Estimates for ideal, clean interfaces

Calculations on LuMg (100)/rhombohedral LaAlO₃ (10-14) with ML-estimated r²SCAN+rVV10 (remark: this method failed a lab check: work of separation) yield an interfacial work of separation of 2.08 J m⁻².